Estimates for ideal, clean interfaces

the cubic YIr2(111)/CsCl-type HoHg(111) interface was studied in ML-r²SCAN+rVV10, where its work of separation (WoS) equals 3.95 J/m². the interface between W(110) and lithium metasilicate-structured Li2SiO3(100) was studied in ML-r²SCAN+rVV10 (remark: this method failed a lab check: a work of adhesion's change between two substrates), where its interfacial cleavage energy equals 0.77 J/m². Within ML-r²SCAN+rVV10, the interface between Ru(0001) and FeB-structured HfSi(111) (remark: this method has passed no lab check, and failed one on pairs that react) is found to have an interfacial cleavage energy of 4.32 J/m². the trigonal Sc2C(0001)/MAX-phase V2GaC(10-10) interface was studied in ML-r²SCAN+rVV10, where its work of separation (WoS) equals 2.23 J/m².